Approximate values from a learned model for materials that may not exist

[ML-HSE06] KFeCr4O8 [F-43m]: predicted bandgap energy = 3.0 eV